Approximate values from a learned model (not first-principles results):

GaSb0.8125As0.1875–Ga0.1875In0.8125As heterointerface grown on InP(001) / ML-HSE06 with spin–orbit coupling (remark: this method failed a lab check) / conduction band offset (In0.8125Ga0.1875As relative to GaAs0.1875Sb0.8125) -0.82 eV
InAs–In0.375Al0.25Ga0.375P0.75Sb0.25 heterointerface grown on AlSb(001) / ML-HSE06 with spin–orbit coupling (remark: this method failed a lab check) / conduction band offset (In0.375Al0.25Ga0.375P0.75Sb0.25 relative to InAs) 0.71 eV
GaP0.75As0.25–Ga0.875In0.125P heterointerface grown on AlAs0.125P0.875(001) / ML-HSE06 with spin–orbit coupling (remark: this method failed a lab check) / conduction band offset (In0.125Ga0.875P relative to GaAs0.25P0.75) -0.03 eV
Si/Si0.40625Ge0.59375 on AlAs(001) / ML-HSE06 with spin–orbit coupling (remark: this method failed a lab check) / conduction band offset (Si0.40625Ge0.59375 relative to Si) 0.50 eV
InAs–MgTe0.375Se0.625 heterointerface grown on GaSb(110) / ML-HSE06 with spin–orbit coupling (remark: this method failed a lab check) / conduction band offset (MgSe0.625Te0.375 relative to InAs) 1.47 eV
Ge/Si0.71875Ge0.28125 on Ge0.9Sn0.1(001) / ML-HSE06 with spin–orbit coupling (remark: this method failed a lab check) / conduction band offset (Si0.71875Ge0.28125 relative to Ge) -0.50 eV
InP–GaSb0.4375As0.5625 heterointerface grown on GaP0.875Sb0.125(001) / ML-HSE06 with spin–orbit coupling (remark: this method failed a lab check) / conduction band offset (GaAs0.5625Sb0.4375 relative to InP) 0.26 eV
GaAs0.4375Sb0.5625/Al0.375Ga0.625P on In0.375Ga0.625As(001) / ML-HSE06 with spin–orbit coupling (remark: this method failed a lab check) / conduction band offset (Al0.375Ga0.625P relative to GaAs0.4375Sb0.5625) -0.19 eV